- HfIr₃Sb₄ (P6₃/m), (101̄0) facet: ML-RPBE adsorption energy of N by RPBE -0.06 eV
- Cs₂Cu₇Nb₃Te₁₂ (Imm2), (010) facet: ML-BEEF-vdW, on RPBE's structures adsorption energy of CO by BEEF-vdW -0.51 eV
- Ca8Mg2Sn2B2Rh (Immm), (112) surface: an ML model of the study of adsorption in HSE06+D4 (starting from r2SCAN's structures) adsorption energy of Cl by HSE06+D4 -3.08 eV
- SrFe₄CoSe₈ (C2/m), (312̄) facet: an ML model of the study of adsorption in HSE06 (starting from r2SCAN's structures) adsorption energy of S by HSE06 0.22 eV
- Pd₃Au (Pm3̄m), (111) facet: ML-RPBE adsorption energy of H by RPBE -0.46 eV
- Ho₃Zn₄Sn₄ (Immm), (121) facet: an ML model of the study of adsorption in HSE06+D4 (starting from r2SCAN's structures) adsorption energy of H by HSE06+D4 -0.38 eV
- La₃Zn₁₆Ga₉Rh₂ (P3̄m1), (101̄0) facet: ML-RPBE adsorption energy of C by RPBE 2.92 eV
- CePd₆ThSe₄S₄ (P23), (110) facet: an ML model of the study of adsorption in HSE06 (starting from r2SCAN's structures) adsorption energy of O by HSE06 0.08 eV
- Dy3Pd4Si4 (Immm), (011) surface: ML-RPBE adsorption energy of N by RPBE -0.76 eV
- TiZnPt₂ (I4/mmm), (112) facet: ML-r2SCAN adsorption energy of H2O by r2SCAN -0.92 eV
- Y₂NiB (Pnma), (101) facet: ML-RPBE adsorption energy of O by RPBE -2.97 eV
- SmCu₃Ge₃ (I4/mmm), (116) facet: an ML model of the study of adsorption in HSE06+D4 (starting from r2SCAN+rVV10's structures) adsorption energy of CO by HSE06+D4 -0.87 eV